Machine-learning estimates, not calculations

| Crystal | Functional | Remark | Work of separation W_sep [J/m^2] |
|---|---|---|---|
| Pt(001)/VN(001) interface | estimated r2SCAN+rVV10 | this method has passed no lab check, and failed one on pairs that react | 2.66 |
| La(001)/LiTaO3(11−20) interface | estimated r2SCAN+rVV10 | this method failed a lab check: a work of adhesion's change between two substrates | 1.72 |
| I4/mcm Mo2B(001) on P-3m1 Ag2F(01-11) | estimated r2SCAN+rVV10 | - | 2.99 |
| I4/mcm Cr5B3(001) on I41/amd TiO2(112) | estimated r2SCAN+rVV10 | this method failed a lab check: work of separation | 2.85 |
| film of NiGe(101) on Rb2Se3(110) | estimated r2SCAN+rVV10 | this method failed a lab check: work of separation | 0.95 |
| film of AgAlTe2(110) on LiCl(100) | estimated r2SCAN+rVV10 | - | 0.18 |
| film of BaPd(010) on ScAs(100) | estimated r2SCAN+rVV10 | - | 0.83 |
| film of V3Si(100) on ZnO(10-10) | estimated r2SCAN+rVV10 | this method failed a lab check: work of separation | 2.35 |
| Pm-3m TmMg(110) on Fm-3m TaC(100) | estimated r2SCAN+rVV10 | - | 2.73 |
| film of RbN3(100) on KNdS2(0001) | estimated r2SCAN+rVV10 | - | 0.29 |
| TiAl(101)/ThO2(111) interface | estimated r2SCAN+rVV10 | this method failed a lab check: a work of adhesion's change between two substrates | 1.25 |
| film of NiSi(001) on TmAu(100) | estimated r2SCAN+rVV10 | - | 3.74 |